# Neural-network predictions for materials that may not exist (not calculations)

1. (11-1)-oriented Ba3Y2Cu2PtO10 surface (C2/m), from the bulk band edges: ML-DFT-r2SCAN ionization potential (IP) 3.69 eV
2. ordered CaHf0.5Ti0.5GeO5 (P4bm): ML-DFT-r2SCAN isotropic average of the lattice thermal conductivity tensor at 300 K without isotopic disorder (phonon Boltzmann equation, r2SCAN meta-GGA) 2.69 W/(m K)
3. a-Si–Al–Zr–O (14.4 at.% Si, 10.5 at.% Al, 10.2 at.% Zr and 64.9 at.% O): ML-r²SCAN+rVV10 (remark: a learned potential made the glass) E 97 GPa
4. a-Ta–Nb–Y–O (17.6 at.% Ta, 8 at.% Nb, 4.2 at.% Y and 70.2 at.% O): ML-r²SCAN with HSE06's shift (remark: a learned potential made the glass; this method failed a lab check) estimated Tauc bandgap E_g 4.45 eV